Ba5Cr8Mg4O21 [No. 15] | ML-r2SCAN | θD (from mean phonon frequency): 677 K
PbPt3Sn7U [No. 8] | ML-r2SCAN | θD (from mean phonon frequency): 201 K
BaBiCaIn3Mg4O13 [No. 7] | ML-r2SCAN | θD (from mean phonon frequency): 625 K
Ac2Ag3AlO6 [No. 14] | ML-r2SCAN | θD (from mean phonon frequency): 526 K
CaLaAgTe2Se [Cmcm] | ML-r²SCAN+rVV10 | θD (from mean phonon frequency): 203 K
MnTe [No. 160] | ML-r²SCAN+rVV10 | θD (from mean phonon frequency): 228 K
O5PSrTi [No. 15] | ML-r2SCAN | θD (from mean phonon frequency): 836 K
WCoP2 [P63/mmc] | ML-r2SCAN | θD (from mean phonon frequency): 509 K